Estimated by a model fitted to DFT

SiC, N_C-V_C pair in charge state +1, 4H by estimated HSE06 -> migration barrier 4.09 eV